Neural-network predictions.

Calculations on the fluorite-structured CdF$_{2}$(110)–Zn(0001) interface with ML-r2SCAN+rVV10 with HSE06 band edges yield an n-type barrier height of 0.51 eV.
With ML-DFT-PBEsol, we obtain for Yb$_{2}$Fe$_{4}$Mo$_{5}$C$_{10}$ (Cm, #8) an estimated band gap of 0.00 eV.